# Surrogate-model predictions for materials that may not exist (not first-principles results)

Within ML-hybrid DFT (HSE06), Li₂Zr₇Ta₆O₃₀ (space group #143) is found to have a predicted electronic band gap of 4.98 eV.